Estimated by a model fitted to DFT

A Si–N defect pair (Si_{Zn}–Nᵢ) in wurtzite ZnO was studied in estimated HSE06, where its binding energy Eb for Fermi energy at the valence band edge (energy released on pairing) equals -1.16 eV.
Within estimated HSE06, a C–Hf defect pair (C_{B}–Hf_{B}) in cubic BAs is found to have a binding energy Eb for C_{B}• + Hf_{B}• ⇌ (C_{B}-Hf_{B})•• (energy released on pairing) of -0.15 eV.
Within surrogate HSE06, an Ag–Se defect pair (Ag_{Hf}–Se_{O}) in monoclinic HfO₂ in P2₁/c is found to have a binding energy Eb for Ag_{Hf}′′′ + Se_{O}× ⇌ (Ag_{Hf}-Se_{O})′′′ (energy released on pairing) of 1.01 eV.
Within ML-r2SCAN, As migration by the vacancy mechanism in Al2O3 in R-3c (corundum, on O's site, paired with a vacancy of O, charge +3) is found to have a migration barrier of 2.74 eV.
Within estimated HSE06, an As–H defect pair (As_{O}–Hᵢ) in α-quartz SiO₂ is found to have a binding energy Eb for As_{O}•• + Hᵢ• ⇌ (As_{O}-Hᵢ)••• (energy released on pairing) of -0.73 eV.
A Fe–Sn defect pair (Fe_{Ti}–Sn_{Ti}) in rutile TiO₂ was studied in ML-HSE06, where its binding energy Eb for Fe_{Ti}• + Sn_{Ti}× + h⁺ ⇌ (Fe_{Ti}-Sn_{Ti})•• (energy released on pairing) equals 0.07 eV.
Within ML-HSE06, Ga on Hf's site next to La on Hf's site in HfZrO4 in Pc (an ordered alloy) is found to have a binding energy Eb for Fermi energy at mid-gap (energy released on pairing) of 0.13 eV.
Interstitial Cu next to interstitial H in diamond cubic Si in Fd-3m was studied in estimated HSE06 (remark: shallow levels aren't counted), where its (+2/0) defect level below the bottom of the conduction band equals 1.1 eV.